Estimates, from a fitted model

compound | ML-estimated fundamental band gap [eV]
Ge0.58Ti0.42O2 | 3.4
K0.1Rb1.9BaV2Se11 | 1.3
Sr3Ge0.2N0.86O0.8 | 1.1
cadmium silver iodide (CdAg2I4) | 3.1
AgPbPS4 (No. 62) | 2.2
Ta4HoKGe2O16 | 4.4
DySeF | 2.8
rubidium zinc chloride (RbZnCl3) (No. 221) | 5.8